# Estimates from a network trained on simulations for possibly hypothetical materials

Q: What does ML-r2SCAN+rVV10 give for the (0 0 1) K3Pt2Ga9 surface (space group Immm)?
A: The electron work function is 2.10 eV.